Rough figures, taken from calculations and perturbed at random.

If you need the ΔEv (first layer relative to the second layer) for the InAs0.625P0.1875Sb0.1875/Hg0.3125Mg0.6875Se interface grown on GaSb(110), approximate HSE06 + spin-orbit coupling gives about 1.28 eV.
Applied to the Zn0.125Cd0.875S0.5625Te0.4375/GaAs0.1875Sb0.8125 interface grown on InAs(110), approximate HSE06 + spin-orbit coupling gives the ΔEv (first layer relative to the second layer) as -1.00 eV.
Entry for the In0.125Al0.875N/In0.125Ga0.875N interface grown on GaN(0001) (remark: this method failed a lab check: barrier for holes): approximate HSE06 + spin-orbit coupling ΔEv (first layer relative to the second layer) = about -0.7 eV.
The approximate HSE06 + spin-orbit coupling prediction for the ΔEv (first layer relative to the second layer) of the Al0.1875Ga0.8125As/In0.3125Ga0.6875P interface grown on GaAs(001) is 0.39 eV.
Density functional theory with approximate HSE06 + spin-orbit coupling puts the ΔEv (first layer relative to the second layer) for AlAs0.0625Sb0.9375/Al0.6875Ga0.3125Sb on AlAs0.0625Sb0.9375(001) at -0.4 eV.
We consider the Zn0.1875Cd0.8125Te/CdTe interface grown on CdTe(001), for which the approximate HSE06 + spin-orbit coupling ΔEv (first layer relative to the second layer) is -0.07 eV.
System: Hg0.3125Zn0.6875S/ZnSe0.6875Te0.3125 on GaAs(001); functional: approximate HSE06 + spin-orbit coupling; ΔEv (first layer relative to the second layer): -0.73 eV.
The entry for the AlAs0.25P0.75/In0.75Al0.25P interface grown on GaAs(001) records the approximate HSE06 + spin-orbit coupling ΔEv (first layer relative to the second layer) as about -0.38 eV.
The approximate dielectric-dependent hybrid + spin-orbit coupling functional places the ΔEv (first layer relative to the second layer) for BaTiO3/K0.5Ag0.5SbO3 on SrTiO3(001) at -0.2 eV.
As for AgTaO3/Ba0.5Sr0.5GeO3 on AgTa0.25Sb0.75O3(001), the ΔEv (first layer relative to the second layer) with approximate dielectric-dependent hybrid + spin-orbit coupling comes out at about 0.5 eV.
What does approximate HSE06 + spin-orbit coupling give for the ΔEv (first layer relative to the second layer) of the In0.5625Ga0.4375As0.25Sb0.75/In0.375Al0.625As0.375Sb0.625 interface grown on AlSb(001)? 0.45 eV.
